Surrogate-model predictions

| Formula | Method | Remark | Work of separation [J m-2] |
|---|---|---|---|
| Mo5Si3(100)/BaS3(001) | surrogate r2SCAN+rVV10 | this method failed a lab check: work of separation | 2.58 |
| Ti2InN(0001)/Mn2Au(110) | surrogate r2SCAN+rVV10 | - | 3.69 |
| FeNi(100)/CaB2O4(001) | surrogate r2SCAN+rVV10 | this method failed a lab check: work of separation | 0.61 |
| Co2Si(001)/LiCoO2(0001) | surrogate r2SCAN+rVV10 | this method failed a lab check: work of separation | 0.94 |
| CoAl(110)/ScSb(100) | surrogate r2SCAN+rVV10 | - | 2.1 |
| ZrGe(110)/GaP(100) | surrogate r2SCAN+rVV10 | this method failed a lab check: work of separation | 2.21 |
| Cd(10-10)/La2Si2O7(001) | surrogate r2SCAN+rVV10 | this method failed a lab check: work of separation | 0.63 |
| WSi2(001)/ZrGeO4(001) | surrogate r2SCAN+rVV10 | this method failed a lab check: work of separation | 2.14 |
| NbPd3(112)/HfW2(110) | surrogate r2SCAN+rVV10 | - | 4.41 |
| Ti2C(100)/VH2(110) | surrogate r2SCAN+rVV10 | - | 3.77 |
| GaAs(110)/Bi2Se3(0001) | surrogate r2SCAN+rVV10 | - | 0.21 |
| andalusite-type Al2SiO5(101) covered by Be(0001) | surrogate r2SCAN+rVV10 | this method failed a lab check: a work of adhesion's change between two substrates | 1.04 |
| Ti2O3(0001)/BaZrO3(110) | surrogate r2SCAN+rVV10 | this method failed a lab check: work of separation | 2.01 |
| CuAl2(211)/NbRh3(110) | surrogate r2SCAN+rVV10 | - | 4.93 |
| fluorite-type CeO2(110) covered by Ag(001) | surrogate r2SCAN+rVV10 | this method failed a lab check: a work of adhesion's change between two substrates | 0.94 |
| Fm-3m NaBr(100) on I-42d MgGeAs2(110) | surrogate r2SCAN+rVV10 | - | 0.29 |